These calculated values have been blurred a little, so none is exact.

Evaluating the binding energy (positive if they attract) (Fermi level at mid-gap) for the C_O–Hf_Ga complex in beta-Ga2O3 with approximate HSE06 gives about -1.0 eV.
For the metastable transition level above valence band (+3/+2) for a vacancy of O next to a vacancy of O in InGaZnO4 (P2/m, an ordered alloy), the approximate HSE06 value is about 1.3 eV.
For interstitial Ru diffusion in rhombohedral YOF (1+ charge state, unpaired electrons: 1) (remark: The lowest form's or the saddle's largest moves, in the smaller cell and then in HSE06, add up to over 0.8 Å, so HSE06's value is less sure), the migration barrier (within the (0 0 1) plane) expected from approximate HSE06 is 2.83 eV.
The table lists the approximate r²SCAN+rVV10 with HSE06 band edges conduction offset (film less substrate) for a CsAu(100)/Sr3Ti2O7(001) stack as about -1.18 eV.
As for TiSi on Si(110), with segregated S (remark: this method failed its lab check), the hole barrier with approximate r²SCAN with HSE06 band edges comes out at about 1.04 eV.
The predicted binding energy (positive if they attract) (between neutral defects) for the As_Ge–As_Ge complex in Ge, using approximate HSE06, is about -0.59 eV.
